# Surrogate-model predictions for materials that may not exist

When S replacing P (S(P)) in Ag3Sn2Ge3P6 (I-43m, no. 217) is calculated with ML-HSE06 hybrid DFT (remark: further charges may be stable), the transition level ε(0/-1) measured from the VBM is 0.38 eV. When Tl(0001)/LaScO3(100) is calculated with ML-r²SCAN+rVV10 with HSE06 band edges (remark: this method failed a lab check), the Schottky barrier Φn is 2.27 eV. When amorphous In18Te63Se19 is calculated with ML-r²SCAN+rVV10 (remark: a learned potential made the glass), the per-atom formation energy is -0.14 eV per atom. We ran an ML model of a dielectric-dependent hybrid with spin–orbit coupling on β-AlGaO3/β-Al0.75Ga1.25O3 on β-Al1.25In0.5Ga0.25O3(010) (remark: this method failed a lab check) and found that its CBO (β-Al0.75Ga1.25O3 − β-AlGaO3) is -0.31 eV.